Rough figures, taken from calculations and perturbed at random

| Crystal | Space group | System | Theory | Remark | Result |
|---|---|---|---|---|---|
| monoclinic HfO2 | P21/c | Ba on Hf's site next to Sc on Hf's site | approximate HSE06 | the host may rearrange around Ba_Hf–Sc_Hf(0); the host may rearrange around Ba_Hf(0) | binding energy (positive if they attract) (between neutral defects) 0.79 eV |
| diamond cubic Si | Fd-3m | Zn on Si's site next to interstitial O | approximate HSE06 | - | binding energy (positive if they attract) (Zn_Si(-2) + O_i(0) → Zn_Si–O_i(-2)) -0.04 eV |
| GaN | - | vacancy-boron pair (V_{Ga}–B_{Ga}) | approximate HSE06 | B_Ga–v_Ga can rearrange into a lower defect | binding energy (positive if they attract) (between neutral defects) 0.2 eV |
| AlN | - | hydrogen-magnesium pair (Hᵢ–Mg_{Al}) | approximate HSE06 | - | binding energy (positive if they attract) (between neutral defects) 4.67 eV |
| 4H-SiC | - | vacancy-aluminum pair (V_{C}–Al_{Si}) | approximate HSE06 | - | binding energy (positive if they attract) (Al_Si(-1) + v_C(+2) → Al_Si–v_C(+1)) 1.44 eV |